Estimates from a network trained on simulations for materials that may not exist (not simulated directly)

Crystal & Symmetry & Case & Theory & Remark & Result \\
\hline
trigonal BaMg$_{2}$Bi$_{2}$(0001) with a tetragonal CoSn$_{2}$(101) overlayer & - & - & ML-r2SCAN+rVV10 with HSE06 band edges & this method failed a lab check & hole barrier 0.03 eV \\
AgScTeS & Cc, no. 9 & (010) facet, from the bulk band edges & ML-DFT-HSE06 & - & electron affinity 4.08 eV \\